Estimates from a network trained on simulations for known or invented materials

We ran ML-HSE06 on the (010) facet of CsNbB₂O₆ in Pmn2₁ (from the bulk band edges) and found that its VBM depth below vacuum is 6.85 eV. When Ba₄YMg₅ in P4/mmm is calculated with ML-r2SCAN (remark: without LO-TO splitting), the maximum zone-center phonon frequency (no LO-TO splitting) is 199 cm-1. When KNb₃O₅F₆ in P6₃22 is calculated with ML-r2SCAN, the high-frequency dielectric constant is 3.37. We ran ML-r2SCAN with HSE06 band edges on NbIr/3C-SiC(001) (remark: this method failed a lab check) and found that its Schottky barrier Φ_n is 0.64 eV. When La₆AgIr₂ in P4₂/mnm is calculated with ML-r2SCAN, the formation energy per atom is -0.49 eV atom⁻¹. When the (20-21) facet of LaCo₃B₂ in P6/mmm is calculated with ML-r2SCAN, the vacuum work function is 3.28 eV. We ran ML-HSE06 on the (110) surface of Bi3GaSe6 in Cmc21 (from the bulk band edges) and found that its VBM depth below vacuum is 5.87 eV. When Pd₂₁Pb₂P₆ in Fm-3m is calculated with ML-r2SCAN, the intraband plasma frequency is 3.05 eV. When RbTlSiSeS2 in C2/m is calculated with ML-r2SCAN+rVV10, the hole mass is 1.19 m_0. When CaCrSb in P4/nmm is calculated with ML-r2SCAN+rVV10, the m_e* is 0.68 m_0. When Li7Zr7Ta5O30 in P3 is calculated with ML-r2SCAN+rVV10, the predicted VBM–CBM gap is 3.88 eV. We ran ML-r2SCAN+rVV10 on amorphous Ti50Al47Ge3 oxide (remark: a learned potential made the glass) and found that its mass density ρ_m is 3.65 g/cc. We ran ML-r2SCAN+rVV10 with HSE06 band edges on hexagonal gallium nitride (10-10) deposited on potassium hexachloropalladate(IV) (111) and found that its VBO (GaN relative to K₂PdCl₆) is 1.01 eV. We ran ML-r2SCAN on Ti₅NiRh₄ in P4/mmm and found that its incompressibility is 195 GPa. We ran ML-r2SCAN on the (0001) facet of Zr₃CdB₄ in P-6m2 and found that its vacuum work function is 4.27 eV. We ran ML-r2SCAN+rVV10 on non-crystalline W₄₀N₃₀H₃₀ (mass density 2.895 g cm⁻³) (remark: a learned potential made the glass) and found that its Young modulus is 389 GPa. We ran ML-r2SCAN on the (10-11) facet of AgIn₃ in P-6m2 and found that its surface energy per unit area is 0.43 J m-2. We ran ML-r2SCAN on ScAl₃Ga₆Co₉Ir₃ in Pmc2₁ and found that its modulus of elasticity in shear is 93 GPa. We ran ML-r2SCAN on a neutral Vac_C center in Mg₃CrC₃ in Cm (at the C-rich extreme) and found that its energy of formation is 1.06 eV. When the Ba₀.₅Pb₀.₅Hf₀.₂₅Sn₀.₇₅O₃/NaSb₀.₂₅Nb₀.₇₅O₃ interface, pseudomorphic on NaTa₀.₇₅Nb₀.₂₅O₃(001) is calculated with an ML model of a dielectric-dependent hybrid + spin-orbit coupling (remark: this method failed a lab check), the CBO (NaNb₀.₇₅Sb₀.₂₅O₃ relative to Ba₀.₅Pb₀.₅Hf₀.₂₅Sn₀.₇₅O₃) is -0.97 eV. When an yttrium/a-Al₂O₃ gate stack, with 4.5 interfacial O atoms per nm² is calculated with ML-r2SCAN (remark: a learned potential made the glass; this method failed a lab check), the metal gate effective work function is 3.29 eV. We ran ML-r2SCAN on xenotime-type LaPO₄ and found that its formation energy per atom is -3.28 eV atom⁻¹. We ran ML-r2SCAN with HSE06 band edges on YIr2 on Si(111), with segregated Te (remark: this method failed a lab check) and found that its Schottky barrier Φ_n is 0.42 eV. When strontium fluoride (111) deposited on Ag₂SiS₃(10-1) is calculated with ML-r2SCAN+rVV10 with HSE06 band edges, the VBO (SrF₂ relative to Ag₂SiS₃) is -3.80 eV.